Machine-learning estimates, not calculations

zinc blende gallium monoarsenide (F-43m), H–C defect pair (H_i–C_i) by ML-predicted HSE06 => pairing energy (neutral pair from neutral constituents, positive if bound) 2.15 eV
wurtzite gallium mononitride (P63mc), interstitial Pd diffusion, singly positive by ML-predicted HSE06 => migration barrier 0.66 eV
zinc blende indium monophosphide (F-43m), Zr–Mo defect pair (ZrIn–MoIn) by surrogate HSE06 => pairing energy (Fermi level at the conduction band minimum, positive if bound) 0.37 eV
bixbyite indium sesquioxide, Zn–Be defect pair (ZnIn–BeIn) by estimated HSE06 (remark: shallow levels aren't counted) => (-/2-) double acceptor level above the valence band 1.73 eV
bixbyite yttrium(III) oxide (Ia-3), interstitial Nb diffusion, singly positive by ML-predicted r2SCAN => migration barrier 1.94 eV
CuAu-I ordered InGaAs2 (P-4m2), B on In's site next to F on As's site, an ordered alloy by ML-HSE06 => pairing energy (B_In^0 + F_As^0 ⇌ (B_In–F_As)^0, positive if bound) 0.47 eV
hafnium zirconate (Pc), Mg–Cd defect pair (MgHf–CdHf), an ordered alloy by estimated HSE06 => pairing energy (Cd_Hf^- + Mg_Hf^0 ⇌ (Cd_Hf–Mg_Hf)^-, positive if bound) 1.13 eV
zinc blende cadmium(II) telluride (F-43m), migration of the Mn_Cd–V_Cd pair, doubly negative by ML-estimated r2SCAN => migration barrier 1.23 eV
monoclinic zirconium oxide, N–B defect pair (NO–BZr) by ML-predicted HSE06 => pairing energy (B_Zr^+ + N_O^5+ ⇌ (B_Zr–N_O)^6+, positive if bound) 3.64 eV
2H-tungsten(IV) selenide (P63/mmc), vacancy–Sn defect pair (VW–SnW) by ML-predicted HSE06 => pairing energy (Fermi level at the conduction band minimum, positive if bound) -0.45 eV
wurtzite aluminium nitride (P63mc), vacancy–Te defect pair (VAl–TeN) by ML-estimated HSE06 => pairing energy (Te_N^+ + V_Al^+ ⇌ (Te_N–V_Al)^2+, positive if bound) 5.34 eV
diamond cubic elemental silicon, Si–N defect pair (Si_i–N_i) by ML-estimated HSE06 => pairing energy (N_i^- + Si_i^0 ⇌ (N_i–Si_i)^-, positive if bound) 2.8 eV
monoclinic hafnium dioxide, Li–Y defect pair (Li_i–Y_Hf) by estimated HSE06 => pairing energy (Y_Hf^- + Li_i^- ⇌ (Y_Hf–Li_i)^2-, positive if bound) -0.02 eV
zinc blende gallium monophosphide, vacancy–Sc defect pair (VGa–ScGa) by ML-HSE06 => pairing energy (Sc_Ga^0 + V_Ga^- ⇌ (Sc_Ga–V_Ga)^-, positive if bound) 0.23 eV
rhombohedral perovskite lanthanum aluminum oxide, Sc–Ca defect pair (ScAl–CaAl) by ML-predicted HSE06 (remark: shallow levels aren't counted) => (2+/+) double donor level above the valence band 0.19 eV
α-aluminium oxide (R-3c), Li–La defect pair (LiAl–LaAl) by ML-estimated HSE06 (remark: shallow levels aren't counted) => (0/-) acceptor level above the valence band 1.71 eV
3C-SiC (F-43m), Be on C's site next to interstitial vanadium (V, which isn't a vacancy) by estimated HSE06 => pairing energy (Be_C^0 + vanadium_i^2+ ⇌ (Be_C–vanadium_i)^2+, positive if bound) 3.19 eV
alpha-quartz silicon(IV) oxide, Sn–Ca defect pair (SnSi–CaSi) by ML-estimated HSE06 => pairing energy (neutral pair from neutral constituents, positive if bound) 0.88 eV
diamond-cubic Ge (Fd-3m), Se on Ge's site next to interstitial K by ML-HSE06 (remark: shallow levels aren't counted) => (3+/+) transition level below the conduction band 0.35 eV
wurtzite zinc monoxide, Se–Mg defect pair (SeO–MgZn) by estimated HSE06 => pairing energy (Fermi level at the conduction band minimum, positive if bound) -0.21 eV
BAs (F-43m), Hf migration by the interstitial mechanism, zinc-blende, charge +1 by surrogate r2SCAN => migration barrier 2.96 eV
beta-trisilicon tetranitride (P63/m), O–In defect pair (O_i–In_Si) by ML-HSE06 (remark: shallow levels aren't counted) => (0/-) acceptor level above the valence band 0.92 eV
alpha-tin(II) oxide (P4/nmm), W–Ti defect pair (WSn–TiSn) by surrogate HSE06 (remark: shallow levels aren't counted) => (+/0) donor level above the valence band 0.55 eV
fluorite-type cobalt disilicide (Fm-3m), migration of the Nb_Si–V_Si pair by estimated r2SCAN => migration barrier 2.11 eV